Machine-learning estimates, not calculations

Zr<sub>2</sub>Se (110) covered by titanium ditelluride (0001) was studied in estimated r2SCAN+rVV10, where its work of interfacial separation equals 1.85 J/m^2.